Task: estimate the ML-r2SCAN with HSE06's shift result for amorphous In52Zn22Sb15Te11 oxide (remark: a learned potential made the glass; this method failed a lab check).
Answer: refractive index at 633 nm 2.097

Task: estimate the ML-r2SCAN+U and HSE06 result for hollandite-type MnO2.
Answer: ionic permittivity 6.4